crystal	symmetry	system	theory	remark	result
Pb2CdZn3W2O12	R3m	-	ML-r2SCAN+U	-	formation energy -1.82 eV/atom
Se8HCsMg4O2	P-1	-	ML-r2SCAN and r2SCAN+rVV10	-	static dielectric constant 8.2
AgBeSbS3	P3m1, no. 156	-	ML-r²SCAN	-	bulk modulus 60 GPa
CaZnRe2MoO12	P1	-	ML-r²SCAN	-	bulk modulus 23.4 GPa
BiTiO3Cl	C2/m	(510) surface	ML-r2SCAN+rVV10	-	ionization potential 7.10 eV
amorphous germanium-selenium-sulfur (43 at.% Ge, 20 at.% Se and 37 at.% S)	-	-	ML-r2SCAN+rVV10	a learned potential made the glass	Young's modulus 26.5 GPa
Ba3SrPa2O9	C2, no. 5	(20-1) surface plane, from the bulk band edges	ML-HSE	-	ionization potential 5.18 eV
Cu4ZnSn	F-43m	-	ML-r²SCAN	-	plasma frequency 6.07 eV